Within ML-r2SCAN, rhombohedral barium titanium telluride (BaTi₄Te₈) (R-3m, #166) is found to have a plasma frequency of 1.70 eV.
Within ML-r2SCAN, CrSi2P4 (R3m) is found to have a shear modulus of 29.3 GPa.
tetragonal AsLa₂S (I4₁/amd, #141) was studied in ML-PBEsol, where its bulk modulus equals 79 GPa.
Within ML-r2SCAN, teepleite (BClH₄Na₂O₄) (remark: without LO-TO splitting) is found to have a highest zone-center phonon frequency of 3706 cm⁻¹.
TiNb2MoO10 (P21/m) (at 300 K) was studied in ML-r2SCAN, where its isotopically pure lattice thermal conductivity equals 3.8 W/(m K).
P-3m1 CaMg₂Bi₂(0001) deposited on Fd-3m C(111) was studied in ML-r2SCAN+rVV10 (remark: this method failed a lab check), where its work of separation equals 2.56 J/m².
Within ML-r2SCAN, triclinic copper silver phosphide (Cu₃AgP₈) (P1, #1) is found to have a predicted band gap of 0.82 eV.
Within ML-r2SCAN, the HfO₂–LuMo interface (remark: a learned potential made the glass) is found to have a unrelaxed work of separation of 3.59 J/m².
tetragonal Sr-Pd-Pt-Ga compound Sr₂Pd₃PtGa₄ (P-4m2, #115) was studied in ML-r2SCAN, where its predicted band gap equals 0.00 eV.
Within ML-r2SCAN+rVV10, amorphous Sb25Zn75 (remark: a learned potential made the glass) is found to have a density of 6.39 g/cm³.
the Al₂O₃–largely disordered Mo₃Cu interface was studied in ML-r2SCAN (remark: a learned potential made the glass; this method failed a lab check), where its effective work function equals 4.16 eV.
Within ML-r2SCAN with HSE06's shift, amorphous lead phosphorus oxide (Pb₀.₈₅P₀.₁₅O₁.₂₂₅) (remark: a learned potential made the glass; this method failed a lab check) is found to have a predicted Tauc gap of 2.98 eV.
Within ML-r2SCAN+rVV10, I4₁/amd HfSiO₄(100) deposited on Pna2₁ BiInO₃(100) (remark: this method failed a lab check) is found to have a work of separation of 2.00 J/m².
The (331) surface of cubic Rh-Co-Al compound Rh₂CoAl (Fm-3m, #225) was studied in ML-r2SCAN, where its work function equals 4.61 eV.
Within ML-r2SCAN, the (20-21) surface of hexagonal Ca₂H₃O₆V (P-62m, #189) (from the bulk band edges) is found to have an ionization potential of 6.57 eV.
the Al host with I solute at T = 800 K was studied in ML-r2SCAN, where its free energy of segregation to grain boundaries equals -1.76 eV.
β-AlGaO₃/β-Ga₁.₂₅Al₀.₇₅O₃ grown on β-Al₀.₇₅Ga₁.₂₅O₃(−201) was studied in an ML model of a dielectric-dependent hybrid + spin-orbit coupling (remark: this method failed a lab check), where its electron barrier from the first layer into the second equals -0.26 eV.
Within ML-HSE06 + spin-orbit coupling, Ga₀.₈₇₅Al₀.₁₂₅As/Al₀.₆₂₅In₀.₃₇₅P grown on In₀.₁₂₅Ga₀.₈₇₅As(001) (remark: this method failed a lab check) is found to have a hole barrier from the first layer into the second of 0.70 eV.
Within ML-r2SCAN, a-Hf-Si-Ge-O (cation ratio Hf:Si:Ge = 53:36:11) (remark: a learned potential made the glass) is found to have a static dielectric constant of 10.3.
Within ML-r2SCAN, tetragonal Zr-Pt compound ZrPt₄ (I4/m, #87) is found to have a shear modulus of 84 GPa.
Within ML-r2SCAN+rVV10 with HSE06 band edges, monolayer GaS on Pb(110) (remark: this method failed a lab check) is found to have an electron barrier of 0.42 eV.
Within ML-r2SCAN, orthorhombic Zr-Cu-Ga compound Zr₂Cu₃Ga₄ (Cmce, #64) is found to have a predicted band gap of 0.00 eV.
tetragonal Eu₂Ge₂MnO₇ (P-42₁m, #113) was studied in ML-HSE06, where its predicted band gap equals 1.42 eV.
Within ML-HSE06, molybdenum on the nickel site (Mo_{Ni}) in tetragonal nickel molybdate (I4₁/a, #88) (remark: further charges may be stable) is found to have a transition level above valence band (0/-1) of 3.57 eV.
the Rh host with Ba solute at T = 450 K was studied in ML-r2SCAN, where its free energy of segregation to grain boundaries equals -2.18 eV.
CsMgAl3Br12 (I-4m2) was studied in ML-HSE06, where its electronic permittivity equals 2.78.
Within ML-r2SCAN+rVV10, P2₁3 RhSi(110) deposited on F-43m ScAuSn(110) (remark: this method failed a lab check) is found to have a work of separation of 2.59 J/m².
Within ML-r2SCAN+rVV10 with HSE06 band edges, a P2₁/c NdPO₄(011)/Pmc2₁ ScAlN₂(010) [wurtzite (10-10)] stack (remark: 4f levels left out) is found to have a valence offset (film less substrate) of -3.03 eV.
the RuAl(110)/rutile-type SiO₂(100) interface was studied in ML-r2SCAN+rVV10 with HSE06 band edges, where its electron barrier equals 2.64 eV.
Zr2GeO6 (C2/c) was studied in ML-r2SCAN (remark: without LO-TO splitting), where its highest zone-center phonon frequency equals 852 cm⁻¹.
The (110) surface of tetragonal Sc-Mg-Ag compound Sc₄Mg₃Ag (P4/mmm, #123) was studied in ML-r2SCAN, where its work function equals 3.67 eV.
hexagonal lithium niobite (P-62m, #189) was studied in ML-r2SCAN, where its bulk modulus equals 159 GPa.